Mn$_{3}$FeTi$_{4}$ [No. 123], (101) slab | ML-r2SCAN | electron work function 3.65 eV
amorphous N:H (87 at.% N and 13 at.% H, density 2.281 g/cm³) | ML-r²SCAN+rVV10 (remark: a learned potential made the glass) | tensile modulus 132 GPa
cubic NaCl(110)/tetragonal AlGaAs$_{2}$(001) [zincblende (100)] heterojunction | ML-r²SCAN+rVV10 with HSE06 band edges | hole barrier from NaCl into AlGaAs$_{2}$ -3.75 eV
Cd$_{2}$GaF$_{7}$ [No. 12] | ML-r2SCAN | formation energy per atom -2.62 eV per atom
SrLaAuTe2S [Cmcm] | ML-r²SCAN+rVV10 | predicted band gap 1.10 eV
PrAgO$_{2}$ [No. 166], (20$\bar{2}$5) slab, from the bulk band edges | ML-r2SCAN (remark: 4f levels left out) | ionization energy 4.76 eV
Cu$_{16}$Pd$_{15}$NbTe$_{24}$Se$_{8}$ [No. 1] | ML-HSE06 | predicted band gap 0.00 eV
Ga$_{2}$BiSbO$_{6}$ [No. 167] | ML-r2SCAN | predicted band gap 2.78 eV
Cs$_{3}$MgHg$_{9}$Mo [No. 51] | ML-r2SCAN | B$_{0}$ 18.5 GPa
amorphous Si–Sr–O (30.6 at.% Si, 4.2 at.% Sr and 65.3 at.% O) | ML-r²SCAN+rVV10 (remark: a learned potential made the glass) | mass density 2.55 g/cc
Cu12Ni30Ir2PtRh15 [P63/mmc], (10-18) surface | ML-r2SCAN | electron work function 4.90 eV
Mg2Al3Bi4 [P21/c] | ML-r2SCAN | predicted band gap 0.00 eV
CaZnF$_{4}$ [No. 121] | ML-r²SCAN and HSE06 | static dielectric constant κ 8.5
hexagonal WS$_{2}$(0001)/tetragonal Zn$_{3}$P$_{2}$(101) interface, lattice match 2 | ML-r²SCAN+rVV10 (remark: this method failed a lab check) | W$_{sep}$ 0.34 J/m^2
Cs$_{12}$Al$_{3}$Fe$_{5}$N$_{16}$ [No. 156] | ML-r2SCAN | B$_{0}$ 34.8 GPa
Sb [No. 166], manganese dissolved at low concentration | ML-r²SCAN+rVV10 | enthalpy of dissolution of the solute from its elemental form 0.63 eV
Na$_{3}$SnF$_{7}$ [No. 8] | ML-r2SCAN | formation energy per atom -2.93 eV per atom
amorphous Si–Ga–O–N (24.7 at.% Si, 15.1 at.% Ga, 36.7 at.% O and 23.5 at.% N) | ML-r²SCAN+rVV10 (remark: a learned potential made the glass) | mass density 3.50 g/cc
K3Ra8Na21Sr16Sb24 [P-1] | ML-r²SCAN+rVV10 | hole effective mass 1.04 mₑ
amorphous La–Sr–O (30.1 at.% La, 12.3 at.% Sr and 57.5 at.% O) | ML-r²SCAN with HSE06's shift (remark: a learned potential made the glass; this method failed a lab check) | predicted optical band gap (Tauc) 4.56 eV
La4TaN5 [I4], (001) surface | ML-r2SCAN | E$_{surf}$ 0.77 J/m^2
BaCo2Ge2 [I4/mmm] | ML-r2SCAN | shear modulus 40.5 GPa
Ni6CPd [P4/mmm] | ML-r2SCAN | shear modulus 79 GPa
amorphous B–Nb–O–N (38.5 at.% B, 3.8 at.% Nb, 38.7 at.% O and 19 at.% N) | ML-r²SCAN with HSE06's shift (remark: a learned potential made the glass; this method failed a lab check) | predicted optical band gap (Tauc) 3.92 eV
interface of MgSe with InAs, pseudomorphic on InP(001) | ML-HSE06 with spin–orbit coupling (remark: this method failed a lab check) | electron barrier from MgSe into InAs -1.23 eV
CoInTeO6 [P312] | ML-r²SCAN+U+rVV10 and HSE06 | static dielectric constant κ 10.3
Tl4ZrO4 [P-1] | ML-r2SCAN | electron effective mass 0.58 mₑ
LaRuSn3 [I4mm] | ML-r2SCAN | predicted band gap 0.00 eV
KCr$_{3}$O$_{8}$ [No. 12] | ML-r²SCAN+U (remark: without LO-TO splitting) | highest optical phonon frequency at Γ 1046 cm⁻¹
amorphous SiAsTe (atomic ratio Si:As:Te = 23:31:46) | ML-r²SCAN+D3 (remark: a learned potential made the glass) | formation energy 0.07 eV per atom
Sr$_{3}$ZnGaPt$_{8}$ [No. 59] | ML-r2SCAN | Drude plasma frequency 2.87 eV
Fe$_{6}$Si$_{2}$N [No. 166] | ML-r2SCAN | Drude plasma frequency 2.35 eV